Rough figures, taken from calculations and perturbed at random

Crystal, Case, Theory, Remark, Result
rutile tin dioxide, "vacancy-mediated yttrium diffusion on the tin sublattice, q=-5", approximate r2SCAN, "r2SCAN's barrier changed by -0.40 eV from the smaller supercell to the larger, so it may not be converged in the cell's size; The guest and the vacancy have formal charges of one sign, so they may repel, and be kept together only by the definition", migration barrier (in all three dimensions) 2.41 eV
β-gallium oxide, "Sb_{i} diffusion, q=+3", approximate HSE06, -, migration barrier (along [0 1 0]) 0.75 eV